A fitted model's guesses for known or invented materials:

Q: What does ML-r2SCAN+rVV10 with HSE06 band edges give for monoclinic ZrO2(110) with a D03 LaMg3(110) overlayer, coincidence cell 2 (remark: this method failed a lab check)?
A: The n-type SBH is 0.82 eV.

Q: What does ML-r2SCAN+rVV10 with HSE06 band edges give for Pm-3n W(110) on P21/c Ba2Bi2O5(10-1) (remark: this method failed a lab check)?
A: The n-type SBH is 0.29 eV.

Q: What does ML-r2SCAN+rVV10 with HSE06 band edges give for rhombohedral GeTe(11-20) with a rhombohedral Sb(0001) overlayer (remark: this method failed a lab check)?
A: The n-type SBH is 0.42 eV.

Task: estimate the ML-r2SCAN+rVV10 with HSE06 band edges result for Fm-3m Co(110) on Fm-3m RbCl(100) (remark: this method failed a lab check).
Answer: n-type SBH 1.81 eV

Task: estimate the ML-r2SCAN+rVV10 with HSE06 band edges result for hexagonal GaN(10-10) with a hexagonal Pd2Si(0001) overlayer (remark: this method failed a lab check).
Answer: n-type SBH 1.27 eV

Task: estimate the ML-r2SCAN+rVV10 with HSE06 band edges result for P63/mmc Ti(10-11) on P63/mmc BN(0001) (remark: this method failed a lab check).
Answer: n-type SBH 2.07 eV

Q: What does ML-r2SCAN+rVV10 with HSE06 band edges give for tetragonal CdAs2(100) with a CsCl-type NdCd(110) overlayer, coincidence cell 3 (remark: this method failed a lab check; 4f levels left out)?
A: The n-type SBH is 0.01 eV.

Q: What does ML-r2SCAN+rVV10 with HSE06 band edges give for tetragonal SmSF(001) with a fcc Au(110) overlayer (remark: this method failed a lab check; 4f levels left out)?
A: The n-type SBH is -0.05 eV.

Task: estimate the ML-r2SCAN+rVV10 with HSE06 band edges result for rhombohedral CaPdF6(01-12) with a body-centered tetragonal In(110) overlayer (remark: this method failed a lab check).
Answer: n-type SBH 0.84 eV

Task: estimate the ML-r2SCAN+rVV10 with HSE06 band edges result for I41/amd Sn(110) on Fm-3m Na2O(111) (remark: this method failed a lab check).
Answer: n-type SBH 2.14 eV

Task: estimate the ML-r2SCAN+rVV10 with HSE06 band edges result for tetragonal ZrO2(101) with an orthorhombic CaAg(001) overlayer, coincidence cell 3 (remark: this method failed a lab check).
Answer: n-type SBH 0.90 eV

Q: What does ML-r2SCAN+rVV10 with HSE06 band edges give for tetragonal BaMoO4(001) with an orthorhombic Cu2SnTe3(101) overlayer (remark: this method failed a lab check)?
A: The n-type SBH is 1.40 eV.

Task: estimate the ML-r2SCAN+rVV10 with HSE06 band edges result for hexagonal Na3As(10-10) with a tetragonal WSi2(001) overlayer, coincidence cell 3 (remark: this method failed a lab check).
Answer: n-type SBH -0.05 eV

Q: What does ML-r2SCAN+rVV10 with HSE06 band edges give for tetragonal InGaSb2(100) [zincblende (110)] with an orthorhombic ScSi(010) overlayer (remark: this method failed a lab check)?
A: The n-type SBH is 0.08 eV.

Task: estimate the ML-r2SCAN+rVV10 with HSE06 band edges result for cubic AlP(110) with a hexagonal Pt2Ge(10-10) overlayer (remark: this method failed a lab check).
Answer: n-type SBH 0.88 eV

Q: What does ML-r2SCAN+rVV10 with HSE06 band edges give for zinc-blende ZnTe(111)A with a FeB-type ZrGe(001) overlayer, coincidence cell 4 (remark: this method failed a lab check)?
A: The n-type SBH is 1.20 eV.

Q: What does ML-r2SCAN+rVV10 with HSE06 band edges give for Fddd TiGe2(111) on R3m RbIO3(11-20) (remark: this method failed a lab check)?
A: The n-type SBH is 1.02 eV.

Task: estimate the ML-r2SCAN+rVV10 with HSE06 band edges result for Cmcm TiSi2(010) on P3221 SiO2(10-10) (remark: this method failed a lab check).
Answer: n-type SBH 3.13 eV

Q: What does ML-r2SCAN+rVV10 with HSE06 band edges give for tetragonal Ga2AsP(100) [zincblende (110)] with a hcp Lu(0001) overlayer (remark: this method failed a lab check)?
A: The n-type SBH is 0.92 eV.

Q: What does ML-r2SCAN+rVV10 with HSE06 band edges give for monoclinic As2Te3(001) with a hexagonal Ni3N(10-11) overlayer (remark: this method failed a lab check)?
A: The n-type SBH is 0.20 eV.

Q: What does ML-r2SCAN+rVV10 with HSE06 band edges give for cubic Li3Sb(111) with an orthorhombic Nb2B3(010) overlayer (remark: this method failed a lab check)?
A: The n-type SBH is 0.21 eV.

Task: estimate the ML-r2SCAN+rVV10 with HSE06 band edges result for trigonal CaMg2Bi2(10-11) with a tetragonal MoSi2(101) overlayer (remark: this method failed a lab check).
Answer: n-type SBH 0.65 eV

Q: What does ML-r2SCAN+rVV10 with HSE06 band edges give for hexagonal WSe2(0001) with a monoclinic Ni3Sn4(20-1) overlayer (remark: this method failed a lab check)?
A: The n-type SBH is 0.55 eV.

Task: estimate the ML-r2SCAN+rVV10 with HSE06 band edges result for monoclinic ScTaO4(010) with a cubic ZrB12(111) overlayer (remark: this method failed a lab check).
Answer: n-type SBH 1.30 eV

Task: estimate the ML-r2SCAN+rVV10 with HSE06 band edges result for rock-salt KH(100) with a B27-TiB(101) overlayer (remark: this method failed a lab check).
Answer: n-type SBH 0.51 eV

Task: estimate the ML-r2SCAN+rVV10 with HSE06 band edges result for thortveitite-type Lu2Si2O7(110) with a fcc Cu(110) overlayer (remark: this method failed a lab check).
Answer: n-type SBH 2.15 eV

Task: estimate the ML-r2SCAN+rVV10 with HSE06 band edges result for P63/m Nb3Te4(10-10) on F-43m CuI(100) (remark: this method failed a lab check).
Answer: n-type SBH 1.50 eV

Q: What does ML-r2SCAN+rVV10 with HSE06 band edges give for P6/mmm LaZn5(10-10) on Ibam SiS2(010) (remark: this method failed a lab check)?
A: The n-type SBH is 1.21 eV.

Q: What does ML-r2SCAN+rVV10 with HSE06 band edges give for Pm-3m NbIr3(100) on P4/nmm TmOI(001) (remark: this method failed a lab check; 4f levels left out)?
A: The n-type SBH is 1.10 eV.

Q: What does ML-r2SCAN+rVV10 with HSE06 band edges give for Fm-3m Rh(111) on F-43m ZnS(110) (remark: this method failed a lab check)?
A: The n-type SBH is 1.22 eV.

Q: What does ML-r2SCAN+rVV10 with HSE06 band edges give for CsCl-type TlCl(100) with a hexagonal Hf(10-11) overlayer (remark: this method failed a lab check)?
A: The n-type SBH is 0.28 eV.

Q: What does ML-r2SCAN+rVV10 with HSE06 band edges give for Cmce Ga(001) on Ia-3 Y2O3(110) (remark: this method failed a lab check)?
A: The n-type SBH is 1.66 eV.